# Learned estimates of DFT results for real and hypothetical materials (not first-principles results)

Calculations on the Ni(111)–monoclinic tungsten trioxide-type WO₃(010) interface with ML-r2SCAN+rVV10 with HSE06 band edges yield an electron injection barrier of 0.0 eV.
With ML-r2SCAN+rVV10 with HSE06 band edges, we obtain for the TiN(001)–lithium niobate-type LiTaO₃(112̄0) interface an electron injection barrier of 0.9 eV.